According to ML-r²SCAN+rVV10 with HSE06 band edges, the Y(0001)–ML PtS$_2$ interface (remark: this method failed a lab check) has an n-type Schottky barrier height of 1.6 eV.
At the ML-r²SCAN+rVV10 with HSE06 band edges level, the NiTe$_2$–ML phosphorene interface (remark: this method failed a lab check) shows an n-type Schottky barrier height of 0.7 eV.
At the ML-r²SCAN+rVV10 with HSE06 band edges level, the As(01$\bar{1}$2)–ML WS$_2$ interface (remark: this method failed a lab check) shows an n-type Schottky barrier height of 0.7 eV.
According to ML-r²SCAN+rVV10 with HSE06 band edges, the Ti(10$\bar{1}$1)–ML h-BN interface (remark: this method failed a lab check) has an n-type Schottky barrier height of 1.9 eV.
According to ML-r²SCAN+rVV10 with HSE06 band edges, monolayer BiOBr on Bi(01-12) (remark: this method failed a lab check) has an n-type Schottky barrier height of -0.3 eV.
According to ML-r²SCAN+rVV10 with HSE06 band edges, the RuAl(110)–ML GeSe interface (remark: this method failed a lab check) has an n-type Schottky barrier height of 0.9 eV.
At the ML-r²SCAN+rVV10 with HSE06 band edges level, the Sn(100)–ML antimonene interface (remark: this method failed a lab check) shows an n-type Schottky barrier height of 0.7 eV.
According to ML-r²SCAN+rVV10 with HSE06 band edges, the ZrSiSe–ML ZrS$_2$ interface (remark: this method failed a lab check) has an n-type Schottky barrier height of 0.3 eV.